These calculated values have been blurred a little, so none is exact

- ZnTe, P interstitial, q = -1, zinc-blende: approximate HSE06 (remark: The final single points moved r2SCAN's barrier by -0.15 eV, so it depends on the k-points, or on which electronic state a run finds) migration enthalpy (at least along [1 0 -1]) 0.77 eV
- zircon, ZrSiO4, N atom at an interstitial site in charge state +3: approximate r2SCAN energy barrier for diffusion (excluding formation) (in all three dimensions) 2.47 eV
- Si3N4 [P63/m], mobile interstitial Cr [+2], β-phase, unpaired electrons: 4: approximate HSE06 migration barrier (along [0 0 1]) 0.42 eV
- ZnSe, diffusing Cu interstitials with charge +1, zinc-blende: approximate r2SCAN migration barrier (in all three dimensions) 0 eV
- YF3 [Pnma], Si migration by the interstitial mechanism, orthorhombic, charge +4: approximate r2SCAN (remark: 1 of the search's elastic bands or relaxations gave no result, which could hide a lower path) migration barrier (along [0 1 0]) 1.81 eV
- BAs, interstitial Si in charge state 0, zinc-blende: approximate HSE06 migration barrier (in all three dimensions) 1.66 eV
- AlN, interstitial Ag atoms carrying total charge +1, wurtzite: approximate HSE06 migration barrier (within the (0 0 1) plane) 1.11 eV
- BN [P63/mmc], Al migration by the interstitial mechanism, hexagonal, charge +1: approximate r2SCAN diffusion barrier (within the (0 0 1) plane) 0.34 eV
- Al2O3 [R-3c], S(O) diffusing via V(O) in charge state 0, corundum: approximate r2SCAN (remark: At the highest saddle the closed shell isn't the lowest electronic state) energy barrier for diffusion (excluding formation) (within the (0 0 1) plane) 4.82 eV
- wurtzite ZnO, Na_Zn with a neighbouring V_Zn, q = -3: approximate HSE06 (remark: The guest and the vacancy have formal charges of one sign, so they may repel, and be kept together only by the definition) rate-limiting migration barrier (within the (0 0 1) plane) 1.37 eV
- SiC, Bi on Si moving with a neighbouring V_Si, q = -1, 3C, unpaired electrons: 2: approximate r2SCAN (remark: The final single points moved r2SCAN's barrier by +0.19 eV, so it depends on the k-points, or on which electronic state a run finds; At the lowest form or the saddle a carrier is only weakly bound, and spreads over much of the supercell; In HSE06 the form with 0 unpaired electrons is 0.09 eV lower, and its own barrier is 4.93 eV) migration barrier (in all three dimensions) 4.6 eV
- germanium, Cl(i) carrying total charge +1: approximate HSE06 long-range migration barrier (in all three dimensions) 1.4 eV
- Ag [Fm-3m], vacancy-mediated tin diffusion, fcc, on Ag's site, paired with a vacancy of Ag: approximate r2SCAN migration barrier (in all three dimensions) 0.47 eV
- Y2O3 [Ia-3], Si on the Y site paired with a Y vacancy, q = -2, bixbyite: approximate r2SCAN migration barrier (in all three dimensions) 2.76 eV
- hcp Ru, Ta_Ru-V_Ru pair: approximate r2SCAN migration barrier (in all three dimensions) 2.61 eV
- LaAlO3, mobile interstitial Mg carrying total charge +2, rhombohedral: approximate r2SCAN (remark: 2 of the search's elastic bands or relaxations gave no result, which could hide a lower path) long-range migration barrier (in all three dimensions) 0.62 eV
- bulk 2H-MoS2, Cl_i [+1]: approximate r2SCAN migration barrier (within the (0 0 1) plane) 0.1 eV
- Si [Fd-3m], F on interstitial sites carrying total charge +1, diamond-cubic: approximate r2SCAN (remark: At the lowest form or the saddle a carrier is only weakly bound, and spreads over much of the supercell) migration enthalpy (in all three dimensions) 1.72 eV
- NiSi2 [Fm-3m], Ag(Ni) diffusing via V(Ni), fluorite-type: approximate r2SCAN (remark: In r2SCAN the search met a form with two or more host atoms on other elements' sites, 3.2 eV under the path's top) long-range migration barrier (in all three dimensions) 3.53 eV
- La2O3 [P-3m1], Cl_int(-1), hexagonal: approximate r2SCAN (remark: In r2SCAN a form with the displaced host atom further from the guest, or the host further rearranged, lies up to 0.4 eV below the lowest compact form) energy barrier for diffusion (excluding formation) (within the (0 0 1) plane) 0.79 eV
- orthorhombic Si2N2O, diffusing Co interstitials carrying total charge +1, unpaired electrons: 2: approximate HSE06 migration barrier (along [0 0 1]) 0.13 eV
- C [Fd-3m], Sn migration by the vacancy mechanism, diamond-cubic, on C's site, paired with a vacancy of C, charge -2: approximate r2SCAN (remark: r2SCAN's barrier changed by -0.90 eV from the smaller supercell to the larger, so it may not be converged in the cell's size) activation energy for migration (in all three dimensions) 9.46 eV
- MgO [Fm-3m], As migration by the interstitial mechanism, rock-salt, charge -1: approximate HSE06 migration energy (in all three dimensions) 0.96 eV
- SnO [P4/nmm], Zn migration by the interstitial mechanism, tetragonal, charge 0: approximate r2SCAN hopping barrier for long-range diffusion (within the (0 0 1) plane) 0.05 eV
- bixbyite In2O3, Li on interstitial sites, q = +1: approximate r2SCAN migration barrier (in all three dimensions) 0.38 eV
- monoclinic HfO2, mobile interstitial Mg, q = +2: approximate r2SCAN hopping barrier for long-range diffusion (within the (-1 0 2) plane) 2.87 eV